{"compound": "La₂Ni₃GaSn₄", "space_group": "P4̄m2", "method": "ML-DFT-r2SCAN", "cohesive energy Ec [eV per atom]": 4.34}